Machine-learning estimates, not calculations

Task: estimate the estimated HSE06 result for the Sc_Hf-V_Zr complex in Hf0.5Zr0.5O2 in hafnia's polar orthorhombic form, with Hf and Zr in alternate (001) planes (remark: shallow levels aren't counted).
Answer: transition level below conduction band (-2/-3) 3.66 eV